Surrogate-model predictions

1. orthorhombic Pd<sub>2</sub>B(101) on orthorhombic ScAlN<sub>2</sub>(100) [wurtzite (11-20)]: estimated r²SCAN+rVV10 (remark: this method failed a lab check: work of separation) interfacial work of separation 2 J/m2
2. tetragonal platinum manganese (101) on hexagonal niobium gallium carbide (0001): estimated r²SCAN+rVV10 interfacial work of separation 4.5 J/m2
3. tantalum hemicarbide (0001) (anti-CdI2 type) covered by magnesium(0001): estimated r²SCAN+rVV10 (remark: this method has passed no lab check, and failed one on pairs that react) interfacial work of separation 3.1 J/m2
4. cubic ErAuSn(110) on cubic gallium nitride (110): estimated r²SCAN+rVV10 interfacial work of separation 2.2 J/m2